Approximate values from a learned model (not first-principles results)

Na4CrO4 (space group P-1, No. 2) by ML-hybrid DFT (HSE06) => predicted energy band gap 3.17 eV
H10Br3N3O2F2 (space group I-4, No. 82) by ML-hybrid DFT (HSE06) => predicted energy band gap 3.72 eV
Ca11Fe2O14 (space group I-42d) by ML-hybrid DFT (HSE06) => predicted energy band gap 3.95 eV
Ca4P6O19 (space group P2) by ML-hybrid DFT (HSE06) => predicted energy band gap 7.36 eV
Na3MgTiCu3B2O10 (space group Cc, No. 9) by ML-hybrid DFT (HSE06) => predicted energy band gap 2.18 eV
Al6O8(O2) (space group P-1, No. 2) by ML-DD-r²SCANH with spin-orbit coupling => predicted energy band gap 7.85 eV
Al2HfS5 (space group Cmc2_1, No. 36) by ML-hybrid DFT (HSE06) => predicted energy band gap 2.44 eV
Cs2AgW(SK)S4 (space group Pmm2, No. 25) by ML-hybrid DFT (HSE06) => predicted energy band gap 1.88 eV
calcium silicofluoride (CaSiF6) (space group Fm-3m, No. 225) by ML-hybrid DFT (HSE06) => predicted energy band gap 9.91 eV
Sb2Se4(TeSe4) (space group P2/c) by ML-hybrid DFT (HSE06) => predicted energy band gap 0.87 eV
O4Y2N3S2 (space group P-1, No. 2) by ML-hybrid DFT (HSE06) => predicted energy band gap 2.48 eV
C12H12Cu3N8 (space group P-1, No. 2) by ML-hybrid DFT (HSE06) => predicted energy band gap 3.02 eV
Lu4V3NiMo16 (space group Pm, No. 6) by ML-hybrid DFT (HSE06) => predicted energy band gap 0.00 eV
Mg4Ge2Te4Se3 (space group P2_1, No. 4) by ML-hybrid DFT (HSE06) => predicted energy band gap 1.58 eV
NaTa4N7 (space group C2/c, No. 15) by ML-hybrid DFT (HSE06) => predicted energy band gap 2.53 eV
ordered SrTe0.75Se0.25 (space group P2/c, No. 13) by ML-hybrid DFT (HSE06) => predicted energy band gap 2.52 eV